Estimates, from a fitted model

For each compound: ML-estimated Debye temperature [K]; ML-estimated tensile modulus [gigapascals]; ML-estimated volume per atom [Å³/atom]; ML-estimated total thermal conductivity [W/(cm K)]
V0.6Nb0.4: 310 100 15.60 0.18
HoRhGa5 (P4/mmm): 340 140 17.73 0.34
Cs2Pd3O4 (Fddd): 180 35 19.93 0.027
SrLaNi2P3: 340 120 19.26 0.11
CePt2Sb2: 200 100 22.0 0.09
CaCdBi2: 150 48 28.9 0.20
Ta0.01B4.2W0.99: 780 552 7.91 0.65
Zr2Pd2Sn: 280 150 18.83 0.11
Ca0.31Sr0.69Pd3P (Pnma): 230 120 17.44 0.15
Ba3Ge2W2S4O25: 320 74 13.87 0.018
Cu0.035Tl0.015ZrTe3 (P2_1/m): 180 48 29.0 0.062
Zr1.46Ni2Sn1.54: 350 180 17.05 0.11
Re0.69W0.31 (P6_3/mmc): 360 400 14.97 0.25
SrSSn3: 200 52 27.7 0.11
PtSiO4: 460 180 11.20 0.19
Sc6TaAs3S5: 350 120 19.37 0.046